In0.1875Al0.125Ga0.6875As/InGaP (In content 62.5%) heterojunction grown on GaAs(001)
functional: ML-HSE06 + spin-orbit coupling
remark: this method failed a lab check
conduction band offset (In0.625Ga0.375P relative to In0.1875Al0.125Ga0.6875As): 0.09 eV

amorphous Ho1O0.91N0.39 on 4H-SiC
functional: ML-r²SCAN with hybrid band edges
remark: a learned potential made the glass; this method failed a lab check; 4f levels left out
conduction band offset (Ho1O0.91N0.39 relative to 4H-SiC): -0.41 eV

Ca2Bi2Se5 (P-3m1), Pb substitutional on Bi (Pb_Bi)
functional: ML-HSE
remark: further charges may be stable
acceptor level (0/1−) above Ev: 0.06 eV

C2/m NbAs2(10-1) on P2/c ZnWO4(010)
functional: ML-r²SCAN+rVV10 with HSE06 band edges
remark: this method failed a lab check
Schottky barrier height for electrons: 1.03 eV

YGa9Ni7Pt3 (Cmmm)
functional: ML-r²SCAN
plasma frequency: 4.27 eV

Co4O(O2)3 (P4mm), (103) surface
functional: ML-r²SCAN
surface energy γ: 1.28 J/m^2

Y2Te3 (C2/m), (001) slab, from the bulk band edges
functional: ML-HSE
ionization potential: 5.06 eV

K2Na2PaS4 (C2/m)
functional: ML-HSE
predicted band gap: 2.32 eV

Cu3Au(111) deposited on NbC(001) (rock salt type)
functional: ML-r²SCAN+rVV10
remark: this method failed a lab check
reversible work per unit area to separate the interface into two free surfaces: 2.16 J/m^2

CuGa2/diamond(001) Schottky contact
functional: ML-r²SCAN with HSE06 band edges
remark: this method failed a lab check
Schottky barrier height for electrons: 4.70 eV

MgSiO3 (Pbca), Al on Si's site
functional: ML-r²SCAN with HSE06 band edges
remark: further charges may be stable
acceptor level (0/1−) above Ev: 1.66 eV

Sc11Pd4Al9 (Cmmm)
functional: ML-r²SCAN
elastic shear modulus: 51 GPa

Y6ZnGe2S14 (P3)
functional: ML-HSE
electronic contribution to the dielectric constant: 6.48

Pd3Te8 (R-3m), (10-14) surface
functional: ML-r²SCAN
work function Φ: 4.82 eV

Ni8SiP2 (Immm), (010) surface
functional: ML-r²SCAN
work function Φ: 4.86 eV

In0.0625Al0.9375As0.5P0.5/Al0.1875Ga0.8125As0.5P0.5 on GaAs(001)
functional: ML-HSE06 + spin-orbit coupling
remark: this method failed a lab check
conduction band offset (Al0.1875Ga0.8125As0.5P0.5 relative to In0.0625Al0.9375As0.5P0.5): 0.31 eV

AgAl5S8 (R-3m)
functional: ML-r²SCAN+rVV10
ΔEf: -1.13 eV per atom

La4GeAs2Se (P2/m)
functional: ML-r²SCAN+rVV10
plasma frequency: 1.35 eV

Pb(110) [Fm-3m] on Si3N4(10-10) [P31c]
functional: ML-r²SCAN+rVV10 with HSE06 band edges
remark: this method failed a lab check
Schottky barrier height for electrons: 4.14 eV

amorphous Al2O3-GeO2 (27.6 mol% GeO2, balance Al2O3)
functional: ML-r²SCAN+rVV10
remark: a learned potential made the glass
formation energy: -2.94 eV per atom

TaTiP4 (Cm)
functional: ML-r²SCAN
ΔEf: -0.76 eV per atom

AlGaAs (Al content 56.25%)/AlGaAs (Al content 50%) heterojunction grown on GaAs(001)
functional: ML-HSE06 + spin-orbit coupling
remark: this method failed a lab check
valence band offset (Al0.5625Ga0.4375As relative to Al0.5Ga0.5As): -0.03 eV

amorphous Si38Se44Te18
functional: ML-r²SCAN+rVV10
remark: a learned potential made the glass
density: 3.51 g/cm³

LaSn3/diamond(001) Schottky contact
functional: ML-r²SCAN
interface energy per unit area: 4.02 J/m^2